## melt-quenched amorphous indium-tellurium-selenium (32 at.% In, 4 at.% Te and 64 at.% Se)
ML-r²SCAN+rVV10 results
remark: a learned potential made the glass
Young's modulus of elasticity: 29 GPa

## melt-quenched amorphous Si$_{27.5}$Ba$_{7.6}$Ca$_{1.1}$O$_{63.8}$
ML-r²SCAN+rVV10 results
remark: a learned potential made the glass
Young's modulus of elasticity: 56 GPa